Estimated by a model fitted to DFT

At the surrogate HSE06 hybrid DFT level, In on Zr's site next to Ti on Zr's site in monoclinic ZrO2 [P21/c] shows a binding energy ((In_{Zr}-Ti_{Zr})× formed from In_{Zr}× + Ti_{Zr}×, energy cost of separating the pair) of 0.22 eV. At the ML-predicted HSE06 hybrid DFT level, a defect pair of an As atom occupying an In lattice site and a Ta atom occupying an In lattice site in InP (indium phosphide) shows a binding energy (neutral defects, energy cost of separating the pair) of 0.37 eV. At the ML-estimated HSE06 hybrid DFT level, a defect pair of a Mn atom occupying a Si lattice site and a Na atom occupying a C lattice site in 3C-silicon carbide [F4̄3m, cubic] shows a binding energy ((Mn_{Si}-Na_{C})′′ formed from Mn_{Si}′ + Na_{C}′, energy cost of separating the pair) of 1.23 eV. According to ML-estimated HSE06 hybrid DFT, Br on N's site next to C on Si's site in β-Si3N4 [P63/m] has a binding energy ((Br_{N}-C_{Si})′′′′ formed from Br_{N}′′ + C_{Si}′′, energy cost of separating the pair) of 2.91 eV. At the ML-predicted HSE06 hybrid DFT level, a defect pair of an O vacancy and interstitial Ga in monoclinic gallium oxide shows a binding energy ((V_{O}-Gaᵢ)′ formed from V_{O}× + Gaᵢ• + 2 e⁻, energy cost of separating the pair) of 1.13 eV. According to surrogate HSE06 hybrid DFT, Ag on In's site next to Mg on In's site in bixbyite In2O3 [Ia-3] has a binding energy (EF at midgap, energy cost of separating the pair) of 0.45 eV. At the surrogate HSE06 hybrid DFT level, a defect pair of a F atom occupying a N lattice site and a Li interstitial defect in GaN (gallium nitride) shows a binding energy ((F_{N}-Liᵢ)• formed from F_{N}× + Liᵢ•, energy cost of separating the pair) of 0.44 eV. At the surrogate HSE06 hybrid DFT level, a defect pair of an Al atom occupying a Ge lattice site and a F interstitial defect in zinc-blende SiGe (ordered mixed crystal) shows a binding energy (neutral defects, energy cost of separating the pair) of 1.8 eV. According to ML-estimated HSE06 hybrid DFT, a defect pair of a Cl atom occupying an O lattice site and an Y atom occupying a Mg lattice site in MgO (magnesium oxide) has a binding energy (neutral defects, energy cost of separating the pair) of 0.42 eV. At the ML-predicted HSE06 hybrid DFT level, La on B's site next to Sb on B's site in BN [F-43m] shows a binding energy (neutral defects, energy cost of separating the pair) of 0.49 eV. At the estimated HSE06 hybrid DFT level, a defect pair of a substitutional Ag dopant and a Co interstitial defect in Si (silicon) shows a binding energy (EF at the CBM, energy cost of separating the pair) of 1.37 eV. According to ML-predicted HSE06 hybrid DFT, Ag on Zn's site next to interstitial C in wurtzite ZnO [P63mc] has a binding energy (EF at the CBM, energy cost of separating the pair) of 0.59 eV.